Values estimated by a neural network for materials that may not exist (not calculations):

[ML-r2SCAN+rVV10] orthorhombic GeS(100)/tetragonal TlInSe₂(110) interface (remark: this method failed a lab check): ideal work of separation = 0.3 J m-2
[ML-r2SCAN and r2SCAN+rVV10] trigonal Hf₂KS₆Sb (space group P-31m): high-frequency dielectric constant ε_∞ = 6.3
[ML-r2SCAN+rVV10] amorphous Hf₀.₅₃Si₀.₃₃Y₀.₁₄O₁.₃₁N₀.₄₁₄ (remark: a learned potential made the glass): dens. = 6.9 g/cm3
[ML-r2SCAN+rVV10] (103) tetragonal Ge₅Nb₃ surface (space group P4/mmm): workfunction = 4.4 eV
[ML-r2SCAN+rVV10] trigonal ZrS₂(0001)/cubic CaSe(100) interface (remark: this method failed a lab check): ideal work of separation = 0.3 J m-2
[ML-r2SCAN with hybrid band edges] Mg₂Ga₂O₅/4H-SiC interface (remark: a learned potential made the glass; this method failed a lab check): conduction band step from 4H-SiC to Mg₂Ga₂O₅ = -0.6 eV
[ML-r2SCAN+U] cubic CsO₃Pa (space group Fd-3m), neutral O vacancy, O-rich: formation energy E_f = 6.3 eV
[ML-DFT-r2SCAN] amorphous 47.1Y₂O₃–38.2HfO₂–14.7ZrO₂ (mol%) (remark: a learned potential made the glass): static dielectric constant ε_0 = 20
[ML-r2SCAN+U+rVV10] Sr3Fe3SbGe2O14 (space group P321): modulus of elasticity in shear = 33 GPa
[ML-r2SCAN with HSE06 band edges] RhO₂/ZnO(0001) interface (remark: this method failed a lab check): n-SBH = 1.4 eV
[ML-DFT-r2SCAN] rhombohedral NSnZr₂ (space group R3m): formation energy from the elements = -1.2 eV/atom
[ML-r2SCAN+rVV10] orthorhombic BaMg₂P₄SrTi (space group P222₁), at 300 K: lattice contribution to thermal conductivity in the isotopically pure limit = 3.0 W/m-K